Machine-learning estimates, not calculations

Calculations on tetragonal Hf3Te2(001)/tetragonal SrWO4(112) with ML-estimated r2SCAN+rVV10 (remark: this method failed a lab check: work of separation) yield a work of separation of 0.44 J/m².

With ML-estimated r2SCAN+rVV10, we obtain for monoclinic TaS3(10-2)/L12 Ni3Si(110) a work of separation of 2.2 J/m².

Calculations on c-BN(111)A/antifluorite Mg2Si(111) with ML-estimated r2SCAN+rVV10 yield a work of separation of 1.64 J/m².

With ML-estimated r2SCAN+rVV10, we obtain for CuZn(110)/Si3N4(10−10) (β-silicon nitride structure) (remark: this method failed its lab check) a work of separation of 1.56 J/m².

Calculations on cubic CuCl(110)/orthorhombic BaAu2P4(001) with ML-estimated r2SCAN+rVV10 yield a work of separation of 0.77 J/m².

With ML-estimated r2SCAN+rVV10, we obtain for P2/c MgWO4(010) on I41/amd BaCu2O2(100) a work of separation of 0.64 J/m².

With ML-estimated r2SCAN+rVV10, we obtain for hexagonal NbN(10-12)/tetragonal FePt(001) a work of separation of 3.98 J/m².

Calculations on L12 CuAu3(100)/pyrochlore Gd2Ti2O7(110) with ML-estimated r2SCAN+rVV10 (remark: this method failed a lab check: work of separation) yield a work of separation of 0.87 J/m².

Calculations on Al(111) on Ga2O3(11−20) (corundum structure) with ML-estimated r2SCAN+rVV10 (remark: this method failed a lab check: a work of adhesion's change between two substrates) yield a work of separation of 1.83 J/m².

With ML-estimated r2SCAN+rVV10, we obtain for cubic PdCu3(100)/pyroxene-type BiGaO3(001) (remark: this method failed a lab check: work of separation) a work of separation of 1.19 J/m².

Calculations on orthorhombic BiInO3(010)/cubic ZnGa2O4(110) with ML-estimated r2SCAN+rVV10 yield a work of separation of 2.23 J/m².

Calculations on tetragonal NbP(001)/cubic RhSi(100) with ML-estimated r2SCAN+rVV10 yield a work of separation of 4.4 J/m².